Ca₅MnP₄ (Cm, No. 8), Pᵢ by an ML model of the study of a defect (r2SCAN+rVV10, against HSE06's band edges) (remark: further charges may be stable) => energy of formation of the defect with the Fermi energy at the gap centre, in the growth limit that favours it 1.39 eV
YZrMnCo₅P₃ (P6̄, No. 174) by ML-DFT (r2SCAN) (remark: without LO-TO splitting) => highest phonon wavenumber at q = 0 (without LO–TO splitting) 412 cm⁻¹
(001)-oriented RbMo₂O₆F surface (C2, No. 5) by ML-r2SCAN+rVV10 => ionization potential 7.41 eV
ordered Sb₂Se₁.₅S₁.₅ (Pmc2₁, No. 26), Agᵢ, growth conditions giving the lowest defect formation energy by ML-r2SCAN+rVV10 with HSE06 band edges (remark: further charges may be stable) => defect formation energy with EF halfway between the VBM and CBM 0.42 eV